ML-r2SCAN gives AlAu4Ag2Si8 [P6_3mc, No. 186] a bulk modulus of 105 GPa.